Estimates for ideal, clean interfaces

1. film of fluorite-type PtIn2(111) on hexagonal Cr2AlC(0001): surrogate r2SCAN+rVV10 work of separation per unit area 2.87 J/m²
2. film of L12 ThRh3(100) on fcc Th(111): surrogate r2SCAN+rVV10 work of separation per unit area 5 J/m²
3. P6/mmm ZrB2(0001) on I4/mmm TiGa3(112): surrogate r2SCAN+rVV10 work of separation per unit area 3.85 J/m²
4. film of orthorhombic Hf3AlN(001) on monoclinic Co2Al9(001): surrogate r2SCAN+rVV10 work of separation per unit area 3.25 J/m²
5. film of orthorhombic Fe3C(110) on cubic SrMg(110): surrogate r2SCAN+rVV10 work of separation per unit area 1.89 J/m²
6. film of hexagonal WC(10-10) on NiAs-type RhTe(10-10): surrogate r2SCAN+rVV10 work of separation per unit area 2.16 J/m²
7. film of hexagonal MgB2(10-11) on C15 HfMo2(110): surrogate r2SCAN+rVV10 work of separation per unit area 4.01 J/m²
8. film of Heusler Co2FeSi(111) on trigonal La2O2Se(0001): surrogate r2SCAN+rVV10 (remark: this method failed a lab check: work of separation) work of separation per unit area 2.39 J/m²
9. film of rhombohedral HgIn(11-20) on rutile RuO2(110): surrogate r2SCAN+rVV10 work of separation per unit area 1.6 J/m²
10. film of L12 NbIr3(111) on α-SnWO4(010): surrogate r2SCAN+rVV10 (remark: this method failed a lab check: work of separation) work of separation per unit area 1.46 J/m²
11. film of CsCl-type TmTl(111) on rhombohedral RbIO3(11-20): surrogate r2SCAN+rVV10 (remark: this method failed a lab check: work of separation) work of separation per unit area 2.9 J/m²
12. rhombohedral trifluoride-structured AlF3(11−20) covered by Ir(111): surrogate r2SCAN+rVV10 (remark: this method failed a lab check: a work of adhesion's change between two substrates) interface separation energy 0.3 J/m²
13. Ga(010) on BiOCl(001) (matlockite structure): surrogate r2SCAN+rVV10 (remark: this method failed a lab check: a work of adhesion's change between two substrates) interface separation energy 0.32 J/m²
14. P63/mmc Tc(10-10) on Pbcn W2C(010): surrogate r2SCAN+rVV10 work of separation per unit area 5.45 J/m²
15. film of fcc Ni(100) on TiSi2(021) (Cmcm): surrogate r2SCAN+rVV10 work of separation per unit area 4.47 J/m²
16. rutile-structured SnO2(101) covered by RuAl(110): surrogate r2SCAN+rVV10 (remark: this method failed a lab check: a work of adhesion's change between two substrates) interface separation energy 2.68 J/m²